Surrogate-model predictions for possibly hypothetical materials (not calculations).

With ML-r2SCANh, we obtain for orthorhombic O7Sr3Zr2 (space group Cmc21) (remark: without LO-TO splitting) a highest zone-center phonon of 752 cm-1. Calculations on P4/mmm FePt(001) on P63/mmc GaSe(0001) with ML-r2SCAN+rVV10 with HSE06 band edges (remark: this method failed a lab check) yield an electron barrier of 0.8 eV. With ML-r2SCAN+rVV10, we obtain for neutral V_S in rhombohedral ordered MgTe0.25S0.75 (space group R3m) (S-rich) a formation energy of 4.7 eV. Calculations on crystalline HfYN2 on a-Al2O3 with ML-r2SCAN (remark: a learned potential made the glass; this method failed a lab check) yield an effective work function of 3.9 eV.